Surrogate-model predictions

- P4/mmm MnIr(112) on Fm-3m InTe(111): ML-r²SCAN+rVV10 interfacial work of separation 2.2 J/m^2
- TaTe4(100) deposited on SiO2(100) [P4_12_12]: ML-r²SCAN+rVV10 (remark: this method failed a lab check: work of separation) interfacial work of separation 1 J/m^2